Calculated results with some random noise added

We ran approximate r2SCAN on diffusion of interstitial platinum in 4H-silicon carbide in P6₃mc (q = 0) and found that its migration barrier (within the (0 0 1) plane) is 0.78 eV.

We ran approximate r2SCAN on platinum-vacancy-assisted migration of platinum-site molybdenum in fcc platinum in Fm3̄m and found that its migration barrier (in all three dimensions) is 2.55 eV.